MgSb2O6 (space group P-31m) | ML-r²SCAN shifted to the HSE06 gap | estimated onset above band gap: 0.223 eV